Estimated by a model fitted to DFT

## cubic Sc2O3(100) with a TiSi2(010) [Cmcm] overlayer
estimated r²SCAN+rVV10 results
remark: this method failed a lab check: work of separation
work of separation (WoS): 1.42 J/m2